Estimated by a model fitted to DFT

[ML-estimated HSE06] rock-salt MgO, complex of a Ga_Mg substitution and zirconium in place of one magnesium atom: binding energy evaluated at the conduction band's bottom = 0.58 eV
[surrogate HSE06] crystalline InGaZnO4, with Ga and Zn ordered in rows, Hf on Zn's site next to Sb on In's site (remark: shallow levels aren't counted): transition level below conduction band (+4/+3) = 0.15 eV
[ML-predicted HSE06] alpha-quartz SiO2, arsenic at an oxygen site next to fluorine on the oxygen site (remark: shallow levels aren't counted): +3/+2 level below the conduction band minimum = 7.52 eV
[estimated HSE06] HfO2 (Pca21), Al replacing a Hf atom next to Nb in place of one Hf atom: energy lowering upon pairing, Al_Hf(0) + Nb_Hf(+1) → Al_Hf–Nb_Hf(+1) = 0.26 eV
[surrogate r2SCAN] ZnTe, +3 state of Sb on interstitial sites, zinc-blende: rate-limiting migration barrier = 1.2 eV
[ML-estimated HSE06] silicon, extra, interstitial manganese atom beside a Cu_i interstitial (remark: shallow levels aren't counted): ε(+2/+1) above the valence band maximum = 0.52 eV
[ML-estimated HSE06] zinc-blende GaAs, Si on Ga's site next to Ta on Ga's site (remark: shallow levels aren't counted): +3/+2 thermodynamic level (from VBM) = 0.31 eV
[ML-estimated HSE06] B4 ZnO, complex of a fluorine substitutional on oxygen and interstitial vanadium: binding energy of the complex (EF at midgap, positive = bound) = -1.04 eV